# Values estimated by a neural network

formula, space group, system, theory, remark, result
Ti2NiMg, P4/mmm, (110) surface plane, ML-r2SCAN meta-GGA, -, surface energy 1.6 J/m²
Au5Sn on F-terminated diamond(001), -, -, ML-r²SCAN with HSE06 band edges, this method failed a lab check, electron barrier 1.6 eV